Surrogate-model predictions

formula; theory; remark; result
RuO₂(100) [P4₂/mnm] on Sr(0001) [P6₃/mmc]; ML-estimated r2SCAN+rVV10; -; work of separation (WoS) 3.8 J m⁻²
Cmcm TaB(111) on Fddd BaAu2P4(111); ML-estimated r2SCAN+rVV10; this method failed a lab check: work of separation; work of separation (WoS) 2.1 J m⁻²
Zr(0001)–YSi(010) (CrB type) interface; ML-estimated r2SCAN+rVV10; this method has passed no lab check, and failed one on pairs that react; interfacial cleavage energy 2.4 J m⁻²
Pd₇Se₄(110) [P2₁2₁2] on CoSn(101̄0) [P6/mmm]; ML-estimated r2SCAN+rVV10; -; work of separation (WoS) 2.9 J m⁻²
SrGd₂O₄(100) [Pnma] on SrZnO₂(001) [Pnma]; ML-estimated r2SCAN+rVV10; -; work of separation (WoS) 1.1 J m⁻²
ZrGe₂(010) [Cmcm] on YScO₃(100) [Pnma]; ML-estimated r2SCAN+rVV10; this method failed a lab check: work of separation; work of separation (WoS) 1.4 J m⁻²
Hf(0001)–InTaO₄(1̄11) (wolframite type) interface; ML-estimated r2SCAN+rVV10; this method failed a lab check: a work of adhesion's change between two substrates; interfacial cleavage energy 3.3 J m⁻²
TiRe(110) [Pm3̄m] on Mg(0001) [P6₃/mmc]; ML-estimated r2SCAN+rVV10; -; work of separation (WoS) 2.9 J m⁻²
V₂AlC(101̄0) [P6₃/mmc] on Cr(110) [Im3̄m]; ML-estimated r2SCAN+rVV10; -; work of separation (WoS) 3.5 J m⁻²
P63/mcm Nb5N6(0001) on P63/mmc Zn(0001); ML-estimated r2SCAN+rVV10; -; work of separation (WoS) 2 J m⁻²
BeSe(100) [F4̄3m] on RbAlF₄(001) [P4/mbm]; ML-estimated r2SCAN+rVV10; -; work of separation (WoS) 0.2 J m⁻²
Cmcm VB(010) on F-43m TiNiSn(100); ML-estimated r2SCAN+rVV10; this method failed a lab check: work of separation; work of separation (WoS) 3.8 J m⁻²